Machine-learning estimates, not calculations

According to estimated HSE06, In on Ga's site next to Si on As's site in zinc-blende GaAs (space group F-43m) has a binding energy (positive if they attract) (In_Ga(0) + Si_As(-1) → In_Ga–Si_As(-1)) of -0.04 eV.